ML estimates (not calculations):

According to ML-HSE06 + spin-orbit coupling, In0.5625Ga0.4375P/Si0.5Ge0.5 on AlAs(110) (remark: this method failed a lab check) has a barrier height for holes going from In₀.₅₆₂₅Ga₀.₄₃₇₅P to Si₀.₅Ge₀.₅ of -0.64 eV.
According to ML-HSE06 + spin-orbit coupling, an AlAs₁₋ₓPₓ (x = 0.875)/GaAs₁₋ₓPₓ (x = 0.75) heterostructure, (001) orientation, at the in-plane lattice constant of AlP (remark: this method failed a lab check) has a barrier height for holes going from AlAs₀.₁₂₅P₀.₈₇₅ to GaAs₀.₂₅P₀.₇₅ of -0.70 eV.
According to ML-HSE06 + spin-orbit coupling, an In₀.₄₃₇₅Al₀.₀₆₂₅Ga₀.₅As₀.₅P₀.₅/In₀.₁₂₅Al₀.₃₇₅Ga₀.₅As heterostructure, (001) orientation, at the in-plane lattice constant of InP (remark: this method failed a lab check) has a barrier height for holes going from In₀.₄₃₇₅Al₀.₀₆₂₅Ga₀.₅As₀.₅P₀.₅ to In₀.₁₂₅Al₀.₃₇₅Ga₀.₅As of -0.07 eV.
At the ML-HSE06 + spin-orbit coupling level, an AlₓGa₁₋ₓN (x = 0.75)/MgₓZn₁₋ₓO (x = 0.1875) heterostructure, (0001) orientation, at the in-plane lattice constant of ZnO (remark: this method failed a lab check) shows a barrier height for holes going from Al₀.₇₅Ga₀.₂₅N to Mg₀.₁₈₇₅Zn₀.₈₁₂₅O of -0.20 eV.
According to ML-HSE06 + spin-orbit coupling, a MgSe/CdS₀.₁₈₇₅Se₀.₃₁₂₅Te₀.₅ heterostructure, (001) orientation, at the in-plane lattice constant of Al₀.₇₅Ga₀.₂₅Sb (remark: this method failed a lab check) has a barrier height for holes going from MgSe to CdS₀.₁₈₇₅Se₀.₃₁₂₅Te₀.₅ of -1.22 eV.
According to ML-HSE06 + spin-orbit coupling, a ZnₓCd₁₋ₓSe (x = 0.3125)/InₓGa₁₋ₓAs (x = 0.3125) heterostructure, (001) orientation, at the in-plane lattice constant of InP (remark: this method failed a lab check) has a barrier height for holes going from Zn₀.₃₁₂₅Cd₀.₆₈₇₅Se to In₀.₃₁₂₅Ga₀.₆₈₇₅As of -0.85 eV.
According to ML-HSE06 + spin-orbit coupling, an InAs/In₀.₉₃₇₅Ga₀.₀₆₂₅As₀.₂₅P₀.₇₅ heterostructure, (001) orientation, at the in-plane lattice constant of InP (remark: this method failed a lab check) has a barrier height for holes going from InAs to In₀.₉₃₇₅Ga₀.₀₆₂₅As₀.₂₅P₀.₇₅ of 0.44 eV.
According to ML-HSE06 + spin-orbit coupling, an AlₓGa₁₋ₓSb (x = 0.125)/AlₓGa₁₋ₓSb (x = 0.9375) heterostructure, (001) orientation, at the in-plane lattice constant of In₀.₃₁₂₅Ga₀.₆₈₇₅Sb (remark: this method failed a lab check) has a barrier height for holes going from Al₀.₁₂₅Ga₀.₈₇₅Sb to Al₀.₉₃₇₅Ga₀.₀₆₂₅Sb of 0.41 eV.
According to ML-HSE06 + spin-orbit coupling, a GaAs₁₋ₓSbₓ (x = 0.6875)/In₀.₁₂₅Al₀.₃₁₂₅Ga₀.₅₆₂₅As heterostructure, (001) orientation, at the in-plane lattice constant of GaSb (remark: this method failed a lab check) has a barrier height for holes going from GaAs₀.₃₁₂₅Sb₀.₆₈₇₅ to In₀.₁₂₅Al₀.₃₁₂₅Ga₀.₅₆₂₅As of 0.37 eV.
At the ML-HSE06 + spin-orbit coupling level, Al0.75Ga0.25As0.5P0.5/In0.25Al0.75As on Al0.125Ga0.875As(001) (remark: this method failed a lab check) shows a barrier height for holes going from Al₀.₇₅Ga₀.₂₅As₀.₅P₀.₅ to In₀.₂₅Al₀.₇₅As of -0.27 eV.
At the ML-HSE06 + spin-orbit coupling level, a Si₁₋ₓGeₓ (x = 0.625)/Si₁₋ₓGeₓ (x = 0.5625) heterostructure, (110) orientation, at the in-plane lattice constant of Ge (remark: this method failed a lab check) shows a barrier height for holes going from Si₀.₃₇₅Ge₀.₆₂₅ to Si₀.₄₃₇₅Ge₀.₅₆₂₅ of 0.04 eV.
At the ML-HSE06 + spin-orbit coupling level, an InₓGa₁₋ₓAs (x = 0.5625)/In₀.₈₇₅Ga₀.₁₂₅As₀.₈₁₂₅Sb₀.₁₈₇₅ heterostructure, (001) orientation, at the in-plane lattice constant of AlP (remark: this method failed a lab check) shows a barrier height for holes going from In₀.₅₆₂₅Ga₀.₄₃₇₅As to In₀.₈₇₅Ga₀.₁₂₅As₀.₈₁₂₅Sb₀.₁₈₇₅ of -0.38 eV.
According to ML-HSE06 + spin-orbit coupling, a Ge/Ge₁₋ₓSnₓ (x = 0.03125) heterostructure, (001) orientation, at the in-plane lattice constant of Si₀.₃₄₃₇₅Ge₀.₆₅₆₂₅ (remark: this method failed a lab check) has a barrier height for holes going from Ge to Ge₀.₉₆₈₇₅Sn₀.₀₃₁₂₅ of -0.07 eV.
At the ML-HSE06 + spin-orbit coupling level, a GaAs₁₋ₓSbₓ (x = 0.625)/AlAs₁₋ₓPₓ (x = 0.6875) heterostructure, (001) orientation, at the in-plane lattice constant of GaAs (remark: this method failed a lab check) shows a barrier height for holes going from GaAs₀.₃₇₅Sb₀.₆₂₅ to AlAs₀.₃₁₂₅P₀.₆₈₇₅ of 1.60 eV.
At the ML-HSE06 + spin-orbit coupling level, an InₓGa₁₋ₓAs (x = 0.0625)/ZnₓMg₁₋ₓS (x = 0.0625) heterostructure, (001) orientation, at the in-plane lattice constant of Si₀.₁₅₆₂₅Ge₀.₈₄₃₇₅ (remark: this method failed a lab check) shows a barrier height for holes going from In₀.₀₆₂₅Ga₀.₉₃₇₅As to Zn₀.₀₆₂₅Mg₀.₉₃₇₅S of 2.40 eV.
At the ML-HSE06 + spin-orbit coupling level, an In₀.₁₈₇₅Al₀.₆₈₇₅Ga₀.₁₂₅N/ZnO heterostructure, (0001) orientation, at the in-plane lattice constant of GaN (remark: this method failed a lab check) shows a barrier height for holes going from In₀.₁₈₇₅Al₀.₆₈₇₅Ga₀.₁₂₅N to ZnO of -0.36 eV.
At the ML-HSE06 + spin-orbit coupling level, an In₀.₂₅Al₀.₄₃₇₅Ga₀.₃₁₂₅N/InₓAl₁₋ₓN (x = 0.1875) heterostructure, (0001) orientation, at the in-plane lattice constant of GaN (remark: this method failed a lab check) shows a barrier height for holes going from In₀.₂₅Al₀.₄₃₇₅Ga₀.₃₁₂₅N to In₀.₁₈₇₅Al₀.₈₁₂₅N of 0.28 eV.
According to ML-HSE06 + spin-orbit coupling, an AlₓGa₁₋ₓP (x = 0.5)/GaAs heterostructure, (001) orientation, at the in-plane lattice constant of Al₀.₄₃₇₅Ga₀.₅₆₂₅P (remark: this method failed a lab check) has a barrier height for holes going from Al₀.₅Ga₀.₅P to GaAs of -1.02 eV.
According to ML-HSE06 + spin-orbit coupling, a Si₁₋ₓGeₓ (x = 0.75)/ZnₓCd₁₋ₓS (x = 0.3125) heterostructure, (001) orientation, at the in-plane lattice constant of Si₀.₇₈₁₂₅Ge₀.₂₁₈₇₅ (remark: this method failed a lab check) has a barrier height for holes going from Si₀.₂₅Ge₀.₇₅ to Zn₀.₃₁₂₅Cd₀.₆₈₇₅S of 1.76 eV.
At the ML-HSE06 + spin-orbit coupling level, a GaN/In₀.₁₂₅Al₀.₃₇₅Ga₀.₅N heterostructure, (101̄0) orientation, at the in-plane lattice constant of ZnO (remark: this method failed a lab check) shows a barrier height for holes going from GaN to In₀.₁₂₅Al₀.₃₇₅Ga₀.₅N of 0.12 eV.
According to ML-HSE06 + spin-orbit coupling, a GaAs₁₋ₓSbₓ (x = 0.375)/InₓAl₁₋ₓSb (x = 0.25) heterostructure, (001) orientation, at the in-plane lattice constant of In₀.₅₆₂₅Ga₀.₄₃₇₅As (remark: this method failed a lab check) has a barrier height for holes going from GaAs₀.₆₂₅Sb₀.₃₇₅ to In₀.₂₅Al₀.₇₅Sb of -0.23 eV.
According to ML-HSE06 + spin-orbit coupling, an In₀.₁₂₅Ga₀.₈₇₅As₀.₁₂₅Sb₀.₈₇₅/In₀.₁₂₅Al₀.₃₁₂₅Ga₀.₅₆₂₅Sb heterostructure, (001) orientation, at the in-plane lattice constant of InAs (remark: this method failed a lab check) has a barrier height for holes going from In₀.₁₂₅Ga₀.₈₇₅As₀.₁₂₅Sb₀.₈₇₅ to In₀.₁₂₅Al₀.₃₁₂₅Ga₀.₅₆₂₅Sb of 0.04 eV.
According to ML-HSE06 + spin-orbit coupling, In0.1875Al0.8125N/Al0.0625Ga0.9375N on GaN(10−10) (remark: this method failed a lab check) has a barrier height for holes going from In₀.₁₈₇₅Al₀.₈₁₂₅N to Al₀.₀₆₂₅Ga₀.₉₃₇₅N of -0.30 eV.
According to ML-HSE06 + spin-orbit coupling, Hg0.125Mg0.875Se0.625Te0.375/GaAs0.5Sb0.5 on GaAs(001) (remark: this method failed a lab check) has a barrier height for holes going from Hg₀.₁₂₅Mg₀.₈₇₅Se₀.₆₂₅Te₀.₃₇₅ to GaAs₀.₅Sb₀.₅ of -1.18 eV.